Output of a DFT surrogate for known or invented materials (not calculations):

We ran ML-r²SCAN+rVV10 on Fr2NaLuBr6 (Fm-3m) and found that its effective mass of a hole (m*_h) is 1.85 m0. When sodium lithium fluoride (Na₅LiF₆) (P2/c, no. 13) is calculated with ML-r2SCAN, the effective mass of a hole (m*_h) is 9.4 m0. We ran ML-r²SCAN+rVV10 on LiRbB₂Br₈ (R3̄, no. 148) and found that its effective mass of a hole (m*_h) is 5.5 m0. We ran ML-r²SCAN+rVV10 on Sn2OF2 (P21/m) and found that its effective mass of a hole (m*_h) is 1.21 m0. We ran ML-r²SCAN+U on Ni₁₀Mg₃Ca₃OF₃₀ (P3̄, no. 147) and found that its effective mass of a hole (m*_h) is 22.9 m0. When K₃SmB₂O₆ (P2₁/m, no. 11) is calculated with ML-r2SCAN, the effective mass of a hole (m*_h) is 3.3 m0. We ran ML-r2SCAN on calcium actinium rhenium oxide (CaAcReO₆) (P312, no. 149) and found that its effective mass of a hole (m*_h) is 3.4 m0. We ran ML-r2SCAN on barium zinc fluoride (Ba₆Zn₇F₂₆) (C2/m, no. 12) and found that its effective mass of a hole (m*_h) is 6.6 m0.